Estimated by a model fitted to DFT

estimated r²SCAN+rVV10 predicts that the tetragonal IrO2(101)/trigonal CaCd2As2(0001) interface (remark: this method failed a lab check: work of separation) has a work of separation of 1 J/m².

estimated r²SCAN+rVV10 predicts that P-62m Pt2Ge(10-10) on Pm-3m NdCd(110) has a work of separation of 3.38 J/m².

estimated r²SCAN+rVV10 gives Pna21 BeSiN2(010) on F-43m AlP(110) a work of separation of 1.46 J/m².

estimated r²SCAN+rVV10 gives the monoclinic PbTi3O7(001)/rhombohedral RbTmS2(0001) interface a work of separation of 0.66 J/m².

estimated r²SCAN+rVV10 predicts that Cmcm TiSi2(001) on Fm-3m Al(110) has a work of separation of 1.78 J/m².

estimated r²SCAN+rVV10 gives Im-3m W(111) on Ibam SiS2(010) (remark: this method failed a lab check: work of separation) a work of separation of 2.1 J/m².

estimated r²SCAN+rVV10 gives La(111) on PdCoO2(01−12) (remark: this method has passed no lab check, and failed one on pairs that react) a work of separation of 3.29 J/m².

estimated r²SCAN+rVV10 predicts that Fe(110) on C49-type TiSi2(010) (remark: this method has passed no lab check, and failed one on pairs that react) has a work of separation of 3.93 J/m².

estimated r²SCAN+rVV10 predicts that the hexagonal Ru(0001)/orthorhombic InI(001) interface (remark: this method failed a lab check: work of separation) has a work of separation of 1.3 J/m².

estimated r²SCAN+rVV10 gives the orthorhombic FeB(110)/cubic Nb(110) interface a work of separation of 4.1 J/m².

estimated r²SCAN+rVV10 predicts that the cubic RhSi(100)/orthorhombic ZrGe2(010) interface has a work of separation of 2.61 J/m².

estimated r²SCAN+rVV10 predicts that the hexagonal Zr5Al3C(10-10)/cubic RbF(100) interface (remark: this method failed a lab check: work of separation) has a work of separation of 0.59 J/m².

estimated r²SCAN+rVV10 gives the cubic PaAs(100)/cubic Co2MnSi(110) interface a work of separation of 2.95 J/m².

estimated r²SCAN+rVV10 gives the tetragonal Ti5Se4(100)/cubic V3Si(100) interface a work of separation of 1.87 J/m².

estimated r²SCAN+rVV10 gives Mo(110) on RuO2(101) (rutile structure) (remark: this method has passed no lab check, and failed one on pairs that react) a work of separation of 4.5 J/m².

estimated r²SCAN+rVV10 gives I4/mcm Mo5Si3(110) on Pm-3m CoAl(110) a work of separation of 3.98 J/m².

estimated r²SCAN+rVV10 predicts that P4/mmm TiAl(101) on P-6m2 ZrTe(10-11) has a work of separation of 2.76 J/m².

estimated r²SCAN+rVV10 predicts that Sr(001) on Ti2N(111) (anti-rutile structure) (remark: this method has passed no lab check, and failed one on pairs that react) has a work of separation of 1.29 J/m².

estimated r²SCAN+rVV10 predicts that P4/mmm CuAu(001) on Ccce AuSn4(010) has a work of separation of 2.3 J/m².

estimated r²SCAN+rVV10 gives W(110) on V2C(110) (remark: this method has passed no lab check, and failed one on pairs that react) a work of separation of 4.79 J/m².

estimated r²SCAN+rVV10 gives the hexagonal Cr2AlC(0001)/tetragonal Y2BiO2(001) interface a work of separation of 2.86 J/m².

estimated r²SCAN+rVV10 predicts that the tetragonal PtS(110)/orthorhombic Cu2ZnSiS4(010) interface has a work of separation of 0.7 J/m².

estimated r²SCAN+rVV10 predicts that the orthorhombic Li3PO4(100)/orthorhombic Cu3AsS4(110) interface has a work of separation of 0.28 J/m².

estimated r²SCAN+rVV10 gives Ti(0001) on Ta3N5(011) (remark: this method failed its lab check) a work of separation of 3.67 J/m².